Compound; Symmetry; Method; States at Fermi level [per eV per atom]
orthorhombic Ta₄CoNiB₂; Cmmm; ML-r²SCAN+rVV10; 0.515
Pt5Sc; P-3m1; ML-r²SCAN; 0.83
hexagonal Hf₂AgZn₆; P6/mmm; ML-r²SCAN; 0.457
rhombohedral Ti₂GaC; R-3m; ML-r²SCAN; 0.310